Estimated by a model fitted to DFT

surrogate r²SCAN+rVV10 gives Ta2GaC(0001)/ZrNi3(10-10) an ideal work of separation (W_sep) of 5.39 J/m². surrogate r²SCAN+rVV10 predicts that Pnma Pd3B(001) on Cmc21 Ge2ON2(110) (remark: this method failed a lab check: work of separation) has an ideal work of separation (W_sep) of 2.04 J/m². surrogate r²SCAN+rVV10 gives TiTc(110)/Ir(110) an ideal work of separation (W_sep) of 5.73 J/m². surrogate r²SCAN+rVV10 gives Cmcm CaTi2O4(021) on Fm-3m TaN(100) an ideal work of separation (W_sep) of 2.88 J/m². surrogate r²SCAN+rVV10 predicts that a Rh(111)/YVO4(100) stack (remark: this method failed a lab check: a work of adhesion's change between two substrates) has a separation work of 1.11 J/m². surrogate r²SCAN+rVV10 gives BaAg2(112)/Pd3S(110) an ideal work of separation (W_sep) of 2.63 J/m². surrogate r²SCAN+rVV10 predicts that Pd3Te2(010)/PbO(100) (remark: this method failed a lab check: work of separation) has an ideal work of separation (W_sep) of 0.63 J/m². surrogate r²SCAN+rVV10 predicts that TiPtSn(110)/HfSiO4(100) has an ideal work of separation (W_sep) of 1.52 J/m².